Vac<sub>Ge</sub> in GeN<sub>2</sub> [Pbam, orthorhombic] (in the growth that favours it most) was studied in ML-r²SCAN+rVV10 with HSE06 band edges (remark: further charges may be stable), where its formation energy with Fermi level in mid gap equals 4.60 eV.
Within ML-r²SCAN, the (20-1) face of AlLaGaHf<sub>3</sub>N<sub>3</sub> [C2/m, monoclinic] is found to have a surface energy of 1.41 J/m².